{"formula": "Li2BaSiSe4", "sg": "I-42m", "xc": "ML-r²SCAN+rVV10", "bulk modulus K [GPa]": 39.1}
{"formula": "ScPd5S", "sg": "P4/mmm", "xc": "ML-r²SCAN+rVV10", "bulk modulus K [GPa]": 161}